Estimates for ideal, clean interfaces

Within ML-predicted r2SCAN+rVV10, a Ta2N(10-10)/YH2(110) stack is found to have a work of separation of 2.6 J/m². P213 CoSi(111) on R-3m NaScO2(0001) was studied in ML-predicted r2SCAN+rVV10 (remark: this method failed a lab check: work of separation), where its work of separation equals 0.9 J/m². Within ML-predicted r2SCAN+rVV10, a RbTbSe2(0001)/KCl(100) stack is found to have a work of separation of 0.2 J/m². a Ga(111)/KBiS2(10-14) stack was studied in ML-predicted r2SCAN+rVV10 (remark: this method failed a lab check: work of separation), where its work of separation equals 0.8 J/m². a RuAl(100)/SiO2(101) [I-42d] stack was studied in ML-predicted r2SCAN+rVV10 (remark: this method failed a lab check: work of separation), where its work of separation equals 2.5 J/m². a LaPb3(100)/ScB2(10-11) stack was studied in ML-predicted r2SCAN+rVV10, where its work of separation equals 1.8 J/m². Within ML-predicted r2SCAN+rVV10, a Tl(0001) coating on Li-terminated LiAlO2(101) (remark: this method failed a lab check: a work of adhesion's change between two substrates) is found to have a work of separation of 0.4 J/m². a CuCl(110)/MgSiN2(010) stack was studied in ML-predicted r2SCAN+rVV10, where its work of separation equals 1.1 J/m². a FeAl3Si2(110)/MoSi2(101) stack was studied in ML-predicted r2SCAN+rVV10, where its work of separation equals 3.1 J/m². Within ML-predicted r2SCAN+rVV10, Imm2 Cu2GeTe3(101) on Fm-3m Co(100) is found to have a work of separation of 2.2 J/m². R-3m RbLaS2(10-11) on P4/nmm PrOBr(001) was studied in ML-predicted r2SCAN+rVV10, where its work of separation equals 0.2 J/m². a LiPd(0001)/SnSb2Te4(0001) stack was studied in ML-predicted r2SCAN+rVV10 (remark: this method failed a lab check: work of separation), where its work of separation equals 1.5 J/m². Within ML-predicted r2SCAN+rVV10, a V2AlC(0001)/Ti3SiC2(0001) stack is found to have a work of separation of 5 J/m². a HoHg(110)/Rh(110) stack was studied in ML-predicted r2SCAN+rVV10, where its work of separation equals 4.2 J/m². a Zr(0001)/VRh3(100) stack was studied in ML-predicted r2SCAN+rVV10, where its work of separation equals 5.3 J/m². P-3m1 SrMg2N2(0001) on P63mc CdSe(10-10) was studied in ML-predicted r2SCAN+rVV10, where its work of separation equals 0.7 J/m².